Crystal  Symmetry  Theory  Result
orthorhombic NiIrPd2  Cmmm  ML-r2SCAN  interband contribution to ε2 at 2 eV 21.6
monoclinic Y2CoPtMg4  Pm  ML-r2SCAN  second-order elastic constant C66 42.3 GPa
rhombohedral Bi6MgO12  R-3  ML-r2SCAN  reflectivity at the bottom of the spectral dip 12.0 %
monoclinic Ba7GaPt3  Cm  ML-r²SCAN+rVV10  DOS(EF) (with SOC) 0.65 per eV per atom